Surrogate-model predictions

[ML-predicted r2SCAN+rVV10] VTc(110)/ThP(100) interface: separation work = 2.99 J/m²
[ML-predicted r2SCAN+rVV10] Mo(110)/MoN(101̄0) (remark: this method has passed no lab check, and failed one on pairs that react): ideal work of separation (W_sep) = 4 J/m²